Surrogate-model predictions

Ti(0001) on a ZrO₂(210) (polar orthorhombic hafnia type) substrate / ML-r²SCAN+rVV10 (remark: this method failed a lab check: a work of adhesion's change between two substrates) / interfacial cleavage energy 2.51 J/m^2
P4/mmm FeNi(101) covered by P6₃/mmc Cr₂AlC(0001) / ML-r²SCAN+rVV10 / work of separation (WoS) 5.33 J/m^2
Fm-3m Rh(111) on I4/mmm Bi2O2Se(112) / ML-r²SCAN+rVV10 (remark: this method failed a lab check: work of separation) / work of separation (WoS) 1.67 J/m^2
Fd3̄m Gd₂Sn₂O₇(110) covered by F4̄3m ZnS(110) / ML-r²SCAN+rVV10 / work of separation (WoS) 0.77 J/m^2
Fm3̄m Li₂Se(110) covered by Fdd2 Ag₂O₃(010) / ML-r²SCAN+rVV10 / work of separation (WoS) 2.13 J/m^2
Ia3̄ La₂O₃(110) covered by F4̄3m ZnSe(110) / ML-r²SCAN+rVV10 / work of separation (WoS) 1.19 J/m^2
Pnma Ca₂Sn(100) covered by P4/mmm K₂PtCl₄(001) / ML-r²SCAN+rVV10 / work of separation (WoS) 1.22 J/m^2
R3̄m RbHoO₂(101̄1) covered by P6/mmm TaB₂(0001) / ML-r²SCAN+rVV10 (remark: this method failed a lab check: work of separation) / work of separation (WoS) 0.86 J/m^2
P4/nmm BaHCl(001) covered by Pnma NiSi(111) / ML-r²SCAN+rVV10 (remark: this method failed a lab check: work of separation) / work of separation (WoS) 0.66 J/m^2
Pm3̄m BaNbO₃(110) covered by P4₂/mnm IrO₂(101) / ML-r²SCAN+rVV10 / work of separation (WoS) 2.42 J/m^2
Fm3̄m HgF₂(100) covered by P6₃/mmc Ru(0001) / ML-r²SCAN+rVV10 (remark: this method failed a lab check: work of separation) / work of separation (WoS) 2.2 J/m^2
Pm-3m TbHg(111) on Pnnm Pd2B(010) / ML-r²SCAN+rVV10 / work of separation (WoS) 3.07 J/m^2